orthorhombic SrV₂O₆(100) on top of cubic GaAs(100) | ML-r2SCAN+rVV10 with HSE06 band edges | valence-band offset (film minus the substrate): -3.8 eV
orthorhombic Rb₂S₃(110) covered by W(110) (Im-3m) | ML-r2SCAN+rVV10 (remark: this method failed a lab check) | work of separation per unit area: 2.2 J/m2